According to ML-r2SCAN with HSE06 band edges, Au vacancy in RbKAuP [P21/m] (in the growth that favours it most) (remark: further charges may be stable) has a defect formation energy with E$_{F}$ halfway between the VBM and CBM of 0.8 eV. At the ML model of the study of a defect (r2SCAN+rVV10, against HSE06's band edges) level, a H interstitial defect (H$_\text{i}$) in BiSb$_{7}$Te$_{12}$ [C2/m, monoclinic] (remark: further charges may be stable) shows a defect formation energy for a midgap Fermi level, minimized over the allowed atomic chemical potentials of 1.7 eV. According to an ML model of the study of a defect (r2SCAN, against HSE06's band edges), interstitial H in BeCO3 [P3121] (remark: further charges may be stable) has a defect formation energy for a midgap Fermi level, minimized over the allowed atomic chemical potentials of 2.3 eV. According to ML-r2SCAN with HSE06 band edges, a Mg vacancy (VMg) in MgZnSi$_{2}$O$_{6}$ [C2/c, monoclinic] (in the growth environment that most promotes this defect) (remark: further charges may be stable) has a defect formation energy with E$_{F}$ halfway between the VBM and CBM of 1.6 eV. According to ML-r2SCAN with HSE06 band edges, interstitial O (O$_\text{i}$) in C$_{8}$H$_{4}$K$_{2}$O$_{4}$ [P2$_{1}$/c, monoclinic] (in the growth environment that most promotes this defect) (remark: further charges may be stable) has a defect formation energy with E$_{F}$ halfway between the VBM and CBM of 1.9 eV. According to ML-r2SCAN with HSE06 band edges, Li on Ca's site in CaPdP2O7 [Imma] (in the growth that favours it most) (remark: further charges may be stable) has a defect formation energy with E$_{F}$ halfway between the VBM and CBM of 0.0 eV. According to ML-r2SCAN with HSE06 band edges, an In-on-Mg antisite defect (InMg) in Mg$_{2}$InPN$_{4}$ [Pmn2$_{1}$, orthorhombic] (in the growth environment that most promotes this defect) (remark: further charges may be stable) has a defect formation energy with E$_{F}$ halfway between the VBM and CBM of 0.1 eV. According to an ML model of the study of a defect (r2SCAN, against HSE06's band edges), substitutional Ga on the O site (GaO) in WO$_{3}$ [Pbcm, orthorhombic] (remark: further charges may be stable) has a defect formation energy for a midgap Fermi level, minimized over the allowed atomic chemical potentials of -0.9 eV. At the ML-r2SCAN with HSE06 band edges level, a S vacancy (VS) in SrHoAlS$_{4}$ [P4/nbm, tetragonal] (in the growth environment that most promotes this defect) (remark: further charges may be stable) shows a defect formation energy with E$_{F}$ halfway between the VBM and CBM of 0.7 eV. At the ML-r2SCAN with HSE06 band edges level, substitutional vanadium on the Nb site in BaNb$_{2}$O$_{6}$ [Pbam, orthorhombic] (in the growth environment that most promotes this defect) (remark: further charges may be stable) shows a defect formation energy with E$_{F}$ halfway between the VBM and CBM of 0.4 eV. At the ML-r2SCAN+rVV10 with HSE06 band edges level, interstitial Se (Se$_\text{i}$) in Mg$_{2}$CdSe$_{3}$ [Cmc2$_{1}$, orthorhombic] (in the growth environment that most promotes this defect) (remark: further charges may be stable) shows a defect formation energy with E$_{F}$ halfway between the VBM and CBM of 1.5 eV. According to ML-r2SCAN with HSE06 band edges, a Zn interstitial defect (Zn$_\text{i}$) in Cd$_{4}$BeS$_{5}$ [I$\bar{4}$, tetragonal] (in the growth environment that most promotes this defect) (remark: further charges may be stable) has a defect formation energy with E$_{F}$ halfway between the VBM and CBM of 1.1 eV. At the ML-r2SCAN+rVV10 with HSE06 band edges level, substitutional S on the As site (SAs) in SiAs$_{4}$Se$_{8}$ [F$\bar{4}$3m, cubic] (in the growth environment that most promotes this defect) (remark: further charges may be stable) shows a defect formation energy with E$_{F}$ halfway between the VBM and CBM of 1.1 eV. According to ML-r2SCAN with HSE06 band edges, substitutional I on the O site (IO) in Ba$_{2}$In$_{2}$O$_{5}$ [Ima2, orthorhombic] (in the growth environment that most promotes this defect) (remark: further charges may be stable) has a defect formation energy with E$_{F}$ halfway between the VBM and CBM of 1.8 eV. According to ML-r2SCAN with HSE06 band edges, substitutional F on the Te site (FTe) in CaCdZn$_{2}$Te$_{4}$ [I$\bar{4}$2m, tetragonal] (in the growth environment that most promotes this defect) (remark: further charges may be stable) has a defect formation energy with E$_{F}$ halfway between the VBM and CBM of 1.5 eV. According to an ML model of the study of a defect (r2SCAN, against HSE06's band edges), substitutional Co on the Ta site (CoTa) in ZrTaN$_{3}$ [Pnma, orthorhombic] (remark: further charges may be stable) has a defect formation energy for a midgap Fermi level, minimized over the allowed atomic chemical potentials of 3.7 eV.